According to an ML model of the study of a defect (r2SCAN+rVV10, against HSE06's band edges), a H interstitial in Ba3In2Sb4 (space group Pnnm) (remark: further charges may be stable) has a defect formation energy at mid-gap under the most favorable growth conditions of 1.17 eV.